Approximate values from a learned model for materials that may not exist (not first-principles results).

ML-r2SCAN+D3 run on non-crystalline Si12As9Sb79 (at.%) (remark: a learned potential made the glass) finished: predicted bandgap without tail states = 1.1 eV
ML-HSE06 run on non-crystalline Sc0.51Ge0.49O1.25N0.33 (remark: a learned potential made the glass) finished: predicted Eg including tail states = 4.0 eV
ML-r2SCAN+D3 run on non-crystalline Ge14S86 (at.%) (remark: a learned potential made the glass) finished: predicted bandgap without tail states = 2.5 eV
ML-HSE06 run on non-crystalline Si0.55Sr0.35Ta0.1O0.9N0.53 (remark: a learned potential made the glass) finished: predicted Eg including tail states = 3.9 eV
ML-r2SCAN+D3 run on non-crystalline Sb38Te62 (at.%) (remark: a learned potential made the glass) finished: predicted bandgap without tail states = 0.9 eV
ML-r2SCAN+D3 run on non-crystalline Ga17Ge4Se79 (at.%) (remark: a learned potential made the glass) finished: predicted bandgap without tail states = 1.4 eV
ML-HSE06 run on non-crystalline GeO1.53N0.31 (remark: a learned potential made the glass) finished: predicted Eg including tail states = 3.7 eV
ML-r2SCAN run on amorphous Si79Y21 oxide (remark: a learned potential made the glass) finished: predicted Eg including tail states = 4.8 eV
ML-HSE06 run on amorphous Ga60Y40 oxide (remark: a learned potential made the glass) finished: predicted Eg including tail states = 4.5 eV
ML-r2SCAN+D3 run on non-crystalline Ge11Sb20S69 (at.%) (remark: a learned potential made the glass) finished: predicted bandgap without tail states = 2.0 eV
ML-r2SCAN run on non-crystalline SiO2–SrO–TiO2 (50 mol% SiO2, 42 mol% SrO, 8 mol% TiO2) (remark: a learned potential made the glass) finished: predicted Eg including tail states = 3.5 eV
ML-HSE06 run on non-crystalline S50As25Sb25 (remark: a learned potential made the glass) finished: predicted bandgap without tail states = 2.2 eV
ML-r2SCAN run on non-crystalline SiO2–La2O3–TiO2 (77.7 mol% SiO2, 14.3 mol% La2O3, 8 mol% TiO2) (remark: a learned potential made the glass) finished: predicted Eg including tail states = 3.7 eV
ML-r2SCAN+D3 run on non-crystalline As12Sb27Se61 (at.%) (remark: a learned potential made the glass) finished: predicted bandgap without tail states = 1.4 eV
ML-HSE06 run on non-crystalline SiO2–Ta2O5–Al2O3 (81 mol% SiO2, 10.1 mol% Ta2O5, 8.9 mol% Al2O3) (remark: a learned potential made the glass) finished: predicted Eg including tail states = 5.1 eV
ML-HSE06 run on non-crystalline Ge10As35Se55 (at.%) (remark: a learned potential made the glass) finished: predicted bandgap without tail states = 2.2 eV
ML-HSE06 run on non-crystalline Si0.63Sc0.37O1.32N0.33 (remark: a learned potential made the glass) finished: predicted Eg including tail states = 4.5 eV
ML-r2SCAN run on non-crystalline Al0.5Si0.5O0.95N0.53 (remark: a learned potential made the glass) finished: predicted Eg including tail states = 3.4 eV
ML-HSE06 run on amorphous As91Al9 oxide (remark: a learned potential made the glass) finished: predicted Eg including tail states = 4.4 eV
ML-HSE06 run on amorphous Sb20Si20Ge11Te29Se20 (remark: a learned potential made the glass) finished: predicted bandgap without tail states = 1.6 eV
ML-HSE06 run on amorphous Sb25Ga11S64 (remark: a learned potential made the glass) finished: predicted bandgap without tail states = 2.2 eV
ML-r2SCAN run on non-crystalline Al2O3–SiO2–Y2O3 (35.3 mol% Al2O3, 56.1 mol% SiO2, 8.6 mol% Y2O3) (remark: a learned potential made the glass) finished: predicted Eg including tail states = 4.5 eV
ML-HSE06 run on non-crystalline Si16Sb27Te57 (at.%) (remark: a learned potential made the glass) finished: predicted bandgap without tail states = 1.5 eV
ML-HSE06 run on non-crystalline Ge8As48Te10S34 (at.%) (remark: a learned potential made the glass) finished: predicted bandgap without tail states = 2.0 eV